{"formula": "Mo₂GeSi₃", "sg": "Pmmn", "xc": "ML-DFT (r2SCAN)", "phonon-limited resistivity at 300 K [μΩ cm]": 25.4}